* Si0.36Se0.52S0.12 glass: ML-r2SCAN+rVV10 (remark: a learned potential made the glass) density 2.98 g/cm³